Surrogate-model predictions

## HfO2 (Pca21), Se on O's site next to Y on Hf's site
ML-HSE06 results
remark: shallow levels aren't counted
E_C − ε(-1/-2): 0.2 eV

## α-Al2O3, H at an interstitial site as a nearest neighbour of Se substituting for O
ML-predicted HSE06 results
remark: shallow levels aren't counted
ε(+3/+2) referenced to the valence band edge: 0.99 eV

## zinc-blende SiC, pair made of the vanadium interstitial and arsenic replacing carbon
ML-predicted hybrid DFT (HSE06) results
association energy (isolated defects minus complex) for (As<sub>C</sub>–vanadium<sub>i</sub>)<sup>•••</sup> formed from As<sub>C</sub><sup>•</sup> + vanadium<sub>i</sub><sup>••</sup>: -0.71 eV

## AlN, Mo_int^+4, wurtzite
ML-r2SCAN results
migration barrier: 2.21 eV

## monoclinic ZrO2, As on Zr's site next to K on Zr's site
estimated HSE06 results
binding energy at E_F = mid-gap: 1.44 eV

## silicon, Ag occupying one Si site next to an interstitial Li atom
estimated HSE06 results
binding energy (positive if they attract) (Ag_Si(-2) + Li_i(+1) → Ag_Si–Li_i(-1)): 1.2 eV

## hexagonal GaN, Ca on Ga's site next to Sr on Ga's site
estimated HSE06 results
neutral-state association energy: 0.4 eV

## quartz (SiO2) (P3221), gallium in place of one oxygen atom next to a N_O substitution
ML-estimated HSE06 results
association energy for Ga_O(+3) + N_O(0) → Ga_O–N_O(+3): 2.47 eV